At the ML-r2SCAN+rVV10 with HSE06 band edges level, P-4m2 InGaAs2(100) [zincblende (110)] on Fm-3m PbTe(100) shows a valence offset (film less substrate) of 0.12 eV.
According to ML-r2SCAN+rVV10 with HSE06 band edges, AgLaOS(103) (P4/nmm) on a Mg3NF3(100) (Pm-3m) substrate has a valence offset (film less substrate) of 1.07 eV.
At the ML-r2SCAN+rVV10 with HSE06 band edges level, Al2O3(0001) (R-3c) on a PbF2(111) (Fm-3m) substrate shows a valence offset (film less substrate) of 0.35 eV.
According to ML-r2SCAN+rVV10 with HSE06 band edges, R-3m GaGeTe(0001) on F-43m InP(110) has a valence offset (film less substrate) of 0.64 eV.
At the ML-r2SCAN+rVV10 with HSE06 band edges level, F-43m ZnS(110) on Fm-3m CaF2(111) shows a valence offset (film less substrate) of 4.06 eV.
According to ML-r2SCAN+rVV10 with HSE06 band edges, SrGa4O7(100) (C2/c) on a Si(111) (Fd-3m) substrate has a valence offset (film less substrate) of -2.78 eV.
According to ML-r2SCAN+rVV10 with HSE06 band edges, GaS(0001) (P6_3/mmc) on a TlErS2(0001) (R-3m) substrate (remark: 4f levels left out) has a valence offset (film less substrate) of -1.95 eV.
At the ML-r2SCAN+rVV10 with HSE06 band edges level, Gd3NbO7(111) (Cmcm) on an AgTcO4(101) (I4_1/a) substrate, fit 2 (remark: 4f levels left out) shows a valence offset (film less substrate) of 0.39 eV.
At the ML-r2SCAN+rVV10 with HSE06 band edges level, BeSe(111)A (F-43m) on a MoS2(0001) (R3m) substrate shows a valence offset (film less substrate) of 0.46 eV.
According to ML-r2SCAN+rVV10 with HSE06 band edges, BaBiO3(10-1) (C2/m) on a CuI(110) (F-43m) substrate has a valence offset (film less substrate) of -0.01 eV.
At the ML-r2SCAN+rVV10 with HSE06 band edges level, Rb2Se3(010) (Cmc2_1) on a TiNiSn(100) (F-43m) substrate shows a valence offset (film less substrate) of -0.99 eV.
At the ML-r2SCAN+rVV10 with HSE06 band edges level, BaWO4(101) (I4_1/a) on an AlN(10-10) (P6_3mc) substrate, fit 2 shows a valence offset (film less substrate) of -2.29 eV.